Estimated by a model fitted to DFT

We ran estimated r²SCAN+rVV10 on NbAs(103) (I4$_1$md) on LaSeF(10$\bar{1}$0) (P6$_3$/mmc) (remark: this method failed a lab check: work of separation) and found that its ideal work of separation is 0.64 J/m2.
When a Cd(0001)/ZrO$_2$(210) (polar orthorhombic hafnia structure) stack is calculated with estimated r²SCAN+rVV10 (remark: this method failed a lab check: a work of adhesion's change between two substrates), the ideal work of separation is 0.66 J/m2.
We ran estimated r²SCAN+rVV10 on MgB$_2$(0001) (P6/mmm) on K$_2$PtS$_2$(011) (Immm) (remark: this method failed a lab check: work of separation) and found that its ideal work of separation is 0.74 J/m2.
When Mo$_2$B(001) (I4/mcm) on BaTiO$_3$(11$\bar{2}$0) (R3m) is calculated with estimated r²SCAN+rVV10 (remark: this method failed a lab check: work of separation), the ideal work of separation is 1.87 J/m2.
We ran estimated r²SCAN+rVV10 on Mo$_2$GaC(0001) (P6$_3$/mmc) on ZnS(110) (F$\bar{4}$3m) (remark: this method failed a lab check: work of separation) and found that its ideal work of separation is 2.68 J/m2.
We ran estimated r²SCAN+rVV10 on LaMg(111) (Pm$\bar{3}$m) on CdF$_2$(110) (Fm$\bar{3}$m) (remark: this method failed a lab check: work of separation) and found that its ideal work of separation is 2.64 J/m2.
When AlGaAs$_2$(100) (P$\bar{4}$m2) [zincblende (110)] on MgSiN$_2$(010) (Pna2$_1$) is calculated with estimated r²SCAN+rVV10, the ideal work of separation is 1.03 J/m2.
When Fm-3m TiN(100) on Pm-3m PrB6(111) is calculated with estimated r²SCAN+rVV10, the ideal work of separation is 1.16 J/m2.
When PtCoO$_2$(0001) (R$\bar{3}$m) on Ti$_3$Ge(101) (I$\bar{4}$) is calculated with estimated r²SCAN+rVV10, the ideal work of separation is 6.62 J/m2.
When P-31m Ta2N(10-10) on P-1 HfZrO4(001) [baddeleyite (001)] is calculated with estimated r²SCAN+rVV10 (remark: this method failed a lab check: work of separation), the ideal work of separation is 3.1 J/m2.
When a NiAl(110)/PdSi(011) (MnP structure) stack is calculated with estimated r²SCAN+rVV10 (remark: this method has passed no lab check, and failed one on pairs that react), the ideal work of separation is 2.49 J/m2.
We ran estimated r²SCAN+rVV10 on TiSi$_2$(001) (Fddd) on NbO(110) (Pm$\bar{3}$m) and found that its ideal work of separation is 2.59 J/m2.
When YPd$_3$(100) (Pm$\bar{3}$m) on ZrB$_2$(10$\bar{1}$1) (P6/mmm) is calculated with estimated r²SCAN+rVV10, the ideal work of separation is 3.7 J/m2.
When Os(0001) (P6$_3$/mmc) on MgAu(110) (Pm$\bar{3}$m) is calculated with estimated r²SCAN+rVV10, the ideal work of separation is 3.08 J/m2.
We ran estimated r²SCAN+rVV10 on Ti$_6$Ge$_5$(010) (Ibam) on Mn$_3$Ga(001) (I4/mmm) and found that its ideal work of separation is 3.39 J/m2.
When Ti$_5$Se$_4$(110) (I4/m) on Sr$_2$TiO$_4$(001) (I4/mmm) is calculated with estimated r²SCAN+rVV10 (remark: this method failed a lab check: work of separation), the ideal work of separation is 0.87 J/m2.